Properties predicted by machine learning for materials that may not exist (not simulated directly).

The point defect F_O in monoclinic PbTi₂O₆ (C2/m) was studied in ML-r2SCAN with HSE06 band edges (remark: further charges may be stable), where its trap level E_t − E_v (0/1+) equals 2.1 eV. The point defect F_O in monoclinic Mg₂TiO₄ (C2/m) was studied in ML-r2SCAN with HSE06 band edges (remark: further charges may be stable), where its trap level E_t − E_v (0/1+) equals 3.6 eV. The point defect Tc_V in monoclinic Ca₂V₂Se₇ (C2/m) was studied in ML-r2SCAN with HSE06 band edges (remark: further charges may be stable), where its trap level E_t − E_v (0/1+) equals 0.7 eV. Within ML-DD-RSH-CAM, the point defect C_O in monoclinic Sm₂O₂(O₂) (C2/m) (remark: further charges may be stable; 4f levels left out) is found to have a trap level E_t − E_v (0/1+) of 3.5 eV. Within ML-DD-RSH-CAM, the point defect Tm_Ca in monoclinic Ca₅Si₂N₆ (C2/c) (remark: further charges may be stable; 4f levels left out) is found to have a trap level E_t − E_v (0/1+) of 3.7 eV. The point defect Cu_Cd in monoclinic Cs₄Cu₂Cd₅S₈ (C2) was studied in ML-r2SCAN+rVV10 with HSE06 band edges (remark: further charges may be stable), where its trap level E_t − E_v (0/1+) equals 0.4 eV. The point defect F_O in spinel ZnSc₂O₄ was studied in ML-r2SCAN with HSE06 band edges (remark: further charges may be stable), where its trap level E_t − E_v (0/1+) equals 4.8 eV. The point defect Mgᵢ in cubic MgSe (Fm3̄m) was studied in ML-r2SCAN with HSE06 band edges (remark: further charges may be stable), where its trap level E_t − E_v (0/1+) equals 2.6 eV. The point defect H_O in tetragonal La₂Pd₂O₅ (P4₂/m) was studied in ML-DD-RSH-CAM (remark: further charges may be stable), where its trap level E_t − E_v (0/1+) equals 2.3 eV. Within ML-r2SCAN with HSE06 band edges, the point defect Cl_O in monoclinic NaCaSiO₃(OH) (P2₁) (remark: further charges may be stable) is found to have a trap level E_t − E_v (0/1+) of 4.7 eV. The point defect Vac_O in orthorhombic BeHf₂O₅ (Cmcm) was studied in ML-DD-RSH-CAM (remark: further charges may be stable), where its trap level E_t − E_v (0/1+) equals 5.6 eV. The point defect Pr_Sr in orthorhombic Sr₃SiO (Pnma) was studied in ML-HSE06 hybrid DFT (remark: further charges may be stable; 4f levels left out), where its trap level E_t − E_v (0/1+) equals 0.7 eV. Within ML-HSE06 hybrid DFT, F on S's site in Hg3CdS4 (I-42m) (remark: further charges may be stable) is found to have a trap level E_t − E_v (0/1+) of 0.8 eV. Within ML-DD-RSH-CAM, the point defect Hᵢ in orthorhombic CaGeO₃ (Pnma) (remark: further charges may be stable) is found to have a trap level E_t − E_v (0/1+) of 5.1 eV. Within ML-r2SCAN+rVV10 with HSE06 band edges, the point defect Hᵢ in orthorhombic V₂O₅ (Cmcm) (remark: further charges may be stable) is found to have a trap level E_t − E_v (0/1+) of 2.8 eV. The point defect Hᵢ in orthorhombic Rb₂Pd₃Se₄ (Fddd) was studied in ML-r2SCAN+rVV10 with HSE06 band edges (remark: further charges may be stable), where its trap level E_t − E_v (0/1+) equals 0.9 eV. S on F's site in TiTl2RuF10 (P212121) was studied in ML-r2SCAN with HSE06 band edges (remark: further charges may be stable), where its trap level E_t − E_v (0/1+) equals 1.1 eV. Within ML-r2SCAN with HSE06 band edges, the point defect Mn_Zr in cubic Ba₂PbZrO₆ (Fm3̄m) (remark: further charges may be stable) is found to have a trap level E_t − E_v (0/1+) of 1.0 eV. Nd on Mo's site in Mo9S26 (Cm) was studied in ML-DD-RSH-CAM (remark: further charges may be stable; 4f levels left out), where its trap level E_t − E_v (0/1+) equals 0.3 eV. Within ML-HSE06 hybrid DFT, the point defect S_Cd in rhombohedral ordered Mg₀.₅Cd₀.₅S (R32) (remark: further charges may be stable) is found to have a trap level E_t − E_v (0/1+) of 0.9 eV. Nd on Cd's site in Cd4TeSe2S (I-42m) was studied in ML-r2SCAN+rVV10 with HSE06 band edges (remark: further charges may be stable; 4f levels left out), where its trap level E_t − E_v (0/1+) equals 1.5 eV. Mn on the Y site in YSc$_2$In$_3$Se$_6$ (C2/m) was studied in ML-DD-RSH-CAM (remark: further charges may be stable), where its trap level E_t − E_v (0/1+) equals 0.0 eV. Within ML-r2SCAN with HSE06 band edges, F on Rb's site in RbBe2(BO3)F2 (R32) (remark: further charges may be stable) is found to have a trap level E_t − E_v (0/1+) of 1.0 eV. Within ML-HSE06 hybrid DFT, Si on Ga's site in InGaS3 (Cmc21) (remark: further charges may be stable) is found to have a trap level E_t − E_v (0/1+) of 2.7 eV. The point defect Mn_Mo in trigonal ordered W₀.₅Mo₀.₅S₂ (P3̄m1) was studied in ML-r2SCAN+rVV10 with HSE06 band edges (remark: further charges may be stable), where its trap level E_t − E_v (0/1+) equals 0.1 eV. Within ML-HSE06 hybrid DFT, the point defect La_Sr in tetragonal SrAu₂S₂ (I4₁/amd) (remark: further charges may be stable) is found to have a trap level E_t − E_v (0/1+) of 2.3 eV. The point defect Cr_Zn in monoclinic Zn₉Cd₂In₃Ag₃Se₁₇ (P2₁) was studied in ML-HSE06 hybrid DFT (remark: further charges may be stable), where its trap level E_t − E_v (0/1+) equals 0.3 eV. Within ML-r2SCAN with HSE06 band edges, the point defect S_O in triclinic Sr₄Hf₃SnO₁₂ (P1̄) (remark: further charges may be stable) is found to have a trap level E_t − E_v (0/1+) of 1.3 eV. Within ML-r2SCAN with HSE06 band edges, the point defect O_In in rhombohedral Sc₃InO₆ (R3) (remark: further charges may be stable) is found to have a trap level E_t − E_v (0/1+) of 1.4 eV. The point defect As_Ge in triclinic ordered Ge₀.₃₁₂₅Si₀.₆₈₇₅ (P1) was studied in ML-HSE06 hybrid DFT (remark: further charges may be stable), where its trap level E_t − E_v (0/1+) equals 1.0 eV. Within ML-HSE06 hybrid DFT, In on Cd's site in CdAl2Se4 (P21) (remark: further charges may be stable) is found to have a trap level E_t − E_v (0/1+) of 2.4 eV. Interstitial Mo in Mo3S7 (C2) was studied in ML-HSE06 hybrid DFT (remark: further charges may be stable), where its trap level E_t − E_v (0/1+) equals 1.1 eV.